Surrogate-model predictions

| formula | symmetry | case | theory | remark | result |
|---|---|---|---|---|---|
| In2O3 | Ia-3 | Cr_int in the +4 charge state, bixbyite | ML-predicted r2SCAN | - | migration barrier 1.5 eV |
| BeO | P63mc | interstitial chromium diffusion, wurtzite, charge +3 | estimated HSE06 | - | migration enthalpy 2.1 eV |
| SiGe, ordered as zinc blende (the real alloy is random) | - | diffusing Ni interstitials with charge +2 | ML-predicted r2SCAN | - | long-range migration barrier 0.56 eV |
| m-ZrO2 | - | complex of silver on the zirconium site and zinc substituting for zirconium | surrogate HSE06 | - | binding energy for Ag_Zr(-1) + Zn_Zr(0) → Ag_Zr–Zn_Zr(-1) 1.1 eV |
| rock-salt TiN | - | N-site Pt with an adjacent N vacancy | ML-r2SCAN | - | migration barrier 4.2 eV |
| crystalline InGaZnO4, with Ga and Zn ordered in rows | - | nearest-neighbor pair of rhenium in place of one gallium atom and rhenium substituting for gallium | ML-HSE06 | shallow levels aren't counted | transition level above valence band (+6/+4) 1.23 eV |
| bulk 2H-WSe2 | - | C_i interstitial beside Ge replacing a W atom | ML-estimated HSE06 | - | complex binding energy for total charge +1 1.51 eV |
| polar orthorhombic HfO2 | - | I replacing an O atom paired with the Hf vacancy | ML-predicted HSE06 | shallow levels aren't counted | transition level above valence band (+1/-1) 1.94 eV |
| Sc2O3 | Ia-3 | Pt migration by the interstitial mechanism, bixbyite, charge +1 | ML-r2SCAN | - | long-range migration barrier 1.35 eV |
| wurtzite AlN | P63mc | Na substituting for Al next to a N vacancy | ML-predicted HSE06 | shallow levels aren't counted | energy of the +1/0 transition below the conduction band bottom 3.79 eV |
| anatase (TiO2) | - | first-neighbour pair formed by Si occupying one Ti site and substitutional Be on the Ti site | ML-estimated HSE06 | - | association energy for Be_Ti(+1) + Si_Ti(0) → Be_Ti–Si_Ti(+1) 0.69 eV |
| bulk 2H-WS2 | - | Mo_W substitutional defect with substitutional Nb on the W site as its nearest neighbour | ML-estimated HSE06 | - | binding energy with pair and constituents neutral -0.17 eV |
| hafnon, HfSiO4 | - | P_O–V_O complex with charge +3 | estimated r2SCAN | - | migration barrier 2.48 eV |
| rutile GeO2 | - | interstitial Mo atom [0] | ML-estimated r2SCAN | - | migration barrier 1.61 eV |
| wurtzite GaN | - | phosphorus in place of one nitrogen atom paired with an extra, interstitial potassium atom | ML-predicted HSE06 | - | energy lowering upon pairing, P_N(0) + K_i(+1) → P_N–K_i(+1) 0.18 eV |
| silicon | - | C on Si's site next to Cl on Si's site | ML-estimated HSE06 | - | complex binding energy with E_F at the conduction band's bottom 1.3 eV |
| bixbyite Y2O3 | - | Na-on-Y substitution next to Ca at a site normally held by Y | ML-HSE06 | - | fixed-charge binding energy for Ca_Y(-1) + Na_Y(-2) → Ca_Y–Na_Y(-3) -0.49 eV |
| α-quartz SiO2 | - | interstitial N atom next to the Zr_Si substitutional defect | surrogate HSE06 | shallow levels aren't counted | transition level for 0/-1 relative to the VBM 3.77 eV |
| cubic diamond (C) | - | nearest-neighbor pair of an extra, interstitial Ni atom and an extra, interstitial C atom | ML-predicted HSE06 | shallow levels aren't counted | thermodynamic +1/0 level above the valence band 1.77 eV |
| GaAs | - | interstitially diffusing C in the +2 charge state, zinc-blende | surrogate r2SCAN | - | diffusion barrier 1.03 eV |
| ZnS | - | Al on Zn moving with a neighbouring V_Zn in charge state -1, zinc-blende | ML-estimated HSE06 | - | long-range migration barrier 1.63 eV |
| Hf0.5Zr0.5O2 in hafnia's polar orthorhombic form, with Hf and Zr in alternate (001) planes | - | La_Hf-O_i pair | surrogate HSE06 | shallow levels aren't counted | ε(+2/+1) referenced to the valence band edge 0.65 eV |
| Cu2O | - | interstitial S in the -2 charge state, cuprite | estimated r2SCAN | - | energy barrier for diffusion (excluding formation) 0.36 eV |
| BN | F-43m | migration of interstitial Br, zinc-blende, charge -1 | estimated r2SCAN | - | migration barrier 2.43 eV |